Estimates, from a fitted model

For each compound: ML-estimated band gap E_g [eV]; ML-estimated Debye temperature [K]
Cs₀.₉₈K₀.₀₂ | 3.51 40
W0.99V0.01S2 | 2.04 250
Sb3PSe2SO14 | 4.01 290
Ba7Sn2Ga2S14 | 2.73 230
Mn₆.₇₉Ni₀.₂₁BiO₁₂ | 1.19 480
Mg₀.₂₇Ge₀.₇₃ | 0.79 310
TiSbRh | 1.44 330
Ag₂BeSiSe₄ (No. 82) | 2.73 220
InP0.25As0.75 | 0.59 250
Cu₀.₅GePb₁.₀₅Bi₀.₇S₄ | 1.22 210
Rb₁.₉₄Cs₀.₀₆O | 2.16 170
S₀.₁Te₀.₉ | 0.54 150
Ge0.15Sn0.85Te | 0.28 190
RbCl₀.₉₅Br₀.₀₅ | 8.07 170
FePSe | 0.29 580
Sr0.3Ca0.7CoP2O7 | 4.09 510
CdPtBr | 1.55 160
Cmcm NbAgGe2O7 | 3.18 380
EuSe₀.₉₄S₀.₀₆ | 2.10 230
NaHf2InS6 | 2.04 230
EuLaW₂O₉ | 3.76 340
CoNb1.6Ta0.4O6 | 2.50 480
H₂AsSe₃ | 2.04 170
TiSbBr₇O | 1.91 120